Surrogate-model predictions

We ran ML-estimated r²SCAN+rVV10 on trigonal SrMg2N2(0001)/cubic SnF3(100) and found that its work of separation is 1.15 J/m².

We ran ML-estimated r²SCAN+rVV10 on orthorhombic FeSe2(010)/orthorhombic TlAgTe(001) and found that its work of separation is 0.66 J/m².